Machine-learning estimates, not calculations

- HfO2 [Pca21], Lu on Hf's site next to Re on Hf's site: surrogate HSE06 (remark: shallow levels aren't counted) transition level above valence band (-2/-3) 5.11 eV